Estimates for ideal, clean interfaces

surrogate r2SCAN+rVV10 gives tetragonal MnGa(001) on top of cubic NiSi₂(111) a work of separation W_sep of 3.16 J m⁻².
surrogate r2SCAN+rVV10 gives cubic YbPd(110) on top of hexagonal Nb₃S₄(101̄0) a work of separation W_sep of 2.02 J m⁻².
surrogate r2SCAN+rVV10 gives Sr(001) bonded to B-ended NbB₂(0001) (remark: this method has passed no lab check, and failed one on pairs that react) a work of separation W_sep of 2.59 J m⁻².
surrogate r2SCAN+rVV10 predicts that CoAl(110) bonded to Ta₂O₅(110) (remark: this method failed a lab check: a work of adhesion's change between two substrates) has a work of separation W_sep of 1.34 J m⁻².
surrogate r2SCAN+rVV10 gives orthorhombic HfSi(210) on top of orthorhombic SrGd₂O₄(001) (remark: this method failed a lab check: work of separation) a work of separation W_sep of 1.1 J m⁻².
surrogate r2SCAN+rVV10 predicts that P21212 Pd7Se4(010) on P4/mmm FePd(001) has a work of separation W_sep of 3.32 J m⁻².
surrogate r2SCAN+rVV10 gives cubic BaS(100) on top of orthorhombic Ag₂SiO₃(001) a work of separation W_sep of 1.21 J m⁻².
surrogate r2SCAN+rVV10 gives hexagonal Os(0001) on top of hexagonal YSi₂(101̄0) a work of separation W_sep of 3.93 J m⁻².
surrogate r2SCAN+rVV10 predicts that tetragonal Mo₅Si₃(101) on top of cubic Cu(110) has a work of separation W_sep of 3.57 J m⁻².
surrogate r2SCAN+rVV10 predicts that orthorhombic Rh₂S₃(010) on top of cubic CdSe(110) has a work of separation W_sep of 0.89 J m⁻².
surrogate r2SCAN+rVV10 gives Fd-3m Ti2C(100) on Pbam PbZrO3(001) (remark: this method failed a lab check: work of separation) a work of separation W_sep of 2.87 J m⁻².
surrogate r2SCAN+rVV10 predicts that cubic Co(110) on top of orthorhombic Pd₃S(111) has a work of separation W_sep of 3.23 J m⁻².
surrogate r2SCAN+rVV10 gives R-3m PtCoO2(11-20) on Fm-3m NdTe(100) a work of separation W_sep of 2.56 J m⁻².
surrogate r2SCAN+rVV10 gives hexagonal Zr₂InN(0001) on top of cubic TmIn₃(111) a work of separation W_sep of 3.13 J m⁻².
surrogate r2SCAN+rVV10 gives hexagonal Sr₃GaN₃(0001) on top of cubic C(111) a work of separation W_sep of 2.66 J m⁻².
surrogate r2SCAN+rVV10 gives Pm-3m TbHg(110) on I41/amd TiO2(101) (remark: this method failed a lab check: work of separation) a work of separation W_sep of 2.34 J m⁻².
surrogate r2SCAN+rVV10 gives trigonal Sc₂C(011̄1) on top of hexagonal ZrNi₃(0001) a work of separation W_sep of 2.94 J m⁻².
surrogate r2SCAN+rVV10 gives cubic Pd(110) on top of hexagonal NbN(101̄2) a work of separation W_sep of 4.88 J m⁻².
surrogate r2SCAN+rVV10 predicts that Cmcm YGe(010) on I-42m Cu2CdGeTe4(110) (remark: this method failed a lab check: work of separation) has a work of separation W_sep of 1.67 J m⁻².
surrogate r2SCAN+rVV10 gives cubic Au(110) on top of rhombohedral SrNiF₆(112̄0) (remark: this method failed a lab check: work of separation) a work of separation W_sep of 1.21 J m⁻².
surrogate r2SCAN+rVV10 predicts that Pd(001) bonded to Pd₂Si(0001) (remark: this method has passed no lab check, and failed one on pairs that react) has a work of separation W_sep of 3.38 J m⁻².
surrogate r2SCAN+rVV10 gives TiSi₂(010) [Cmcm] on top of orthorhombic ZnO₂H₂(001) (remark: this method failed a lab check: work of separation) a work of separation W_sep of 1.91 J m⁻².
surrogate r2SCAN+rVV10 predicts that P63/mmc YCuO2(10-10) on I41/a BaWO4(101) has a work of separation W_sep of 0.6 J m⁻².
surrogate r2SCAN+rVV10 predicts that orthorhombic LaRh(010) on top of hexagonal NbN(101̄2) has a work of separation W_sep of 3.59 J m⁻².